{"formula": "strontium aluminum zinc fluoride (SrAlZnF7)", "sg": "No. 88", "xc": "ML-r²SCAN", "vibrational free energy at 298 K [meV/atom]": 21}
{"formula": "Na2Si2O5 (disodium disilicate)", "sg": "No. 33", "xc": "ML-HSE06", "predicted Eg (with SOC) [eV]": 6.31}
{"formula": "magnesium rhodium antimonide (Mg5Rh6Sb)", "sg": "No. 12", "xc": "ML-r²SCAN+rVV10", "imaginary dielectric function ε2 (interband only) at 1.25 eV": 22.3}
{"formula": "Mo3Pd13 intermetallic", "sg": "No. 38", "xc": "ML-r²SCAN", "maximum Drude plasma frequency [eV]": 3.23}
{"formula": "Ca3P2 (tricalcium diphosphide)", "sg": "No. 164", "xc": "ML-r²SCAN + spin-orbit coupling", "SOC-corrected r2SCAN band gap [eV]": 1.61}
{"formula": "Ag8Cu7Al16RhSe32", "sg": "P-42m", "xc": "ML-r²SCANh", "total magnetic moment per atom [μ_B/atom]": 0.001}
{"formula": "ZrRh2Pt intermetallic", "sg": "No. 123", "xc": "ML-r²SCAN", "maximum Drude plasma frequency [eV]": 5.79}
{"formula": "V6BaSn intermetallic", "sg": "No. 166", "xc": "ML-r²SCAN", "μ0M [T]": 0.008}
{"formula": "zirconium manganese zinc oxide (Zr4MnZnO2)", "sg": "No. 191", "xc": "ML-r²SCAN", "imaginary dielectric function ε2 (interband only) at 1 eV": 37.0}
{"formula": "calcium manganese platinum boride (CaMn3PtB)", "sg": "No. 191", "xc": "ML-r²SCAN", "small-sphere absorption in water over the 700–1350 nm range [μm²/μm³]": 6.05}
{"formula": "Ca4Y3Zn2In9Pd6", "sg": "No. 160", "xc": "ML-r²SCAN", "product of electrical resistivity ρ and carrier mean free path λ [×10⁻¹⁶ Ω m²]": 19.1}
{"formula": "CaAsP", "sg": "No. 5", "xc": "ML-r²SCAN", "vibrational free energy at 1000 K [meV/atom]": -364}
{"formula": "BeSnAsP", "sg": "No. 24", "case": "substitutional Fe on the Sn site", "xc": "ML-HSE06", "remark": "further charges may be stable", "Ec − ε(0/-) [eV]": 1.18}
{"formula": "PdCl (palladium(I) chloride)", "sg": "No. 221", "xc": "ML-r²SCAN", "550 nm reflectance [%]": 34.9}
{"formula": "MgAgAu2Ir2 intermetallic", "sg": "No. 164", "xc": "ML-r²SCAN", "650 nm reflectance [%]": 64.0}
{"formula": "Sr3Nd6SbTe2Se12", "sg": "No. 13", "xc": "ML-r²SCAN", "cell volume per atom [Å³ per atom]": 30.6}